Machine-learning estimates, not calculations

[estimated r2SCAN+rVV10] PdHg (110) on a ZnSnAs2 (110) substrate (remark: this method failed a lab check: work of separation): ideal work of separation = 1.19 J m-2
[estimated r2SCAN+rVV10] ThSe (100) on a RbSmS2 (0001) substrate (remark: this method failed a lab check: work of separation): ideal work of separation = 0.17 J m-2
[estimated r2SCAN+rVV10] GaAs (110) on a CuInSe2 (110) substrate: ideal work of separation = 1.34 J m-2
[estimated r2SCAN+rVV10] TiO2 (100) [P4_2/mnm] on a BiPO4 (10-10) substrate: ideal work of separation = 0.56 J m-2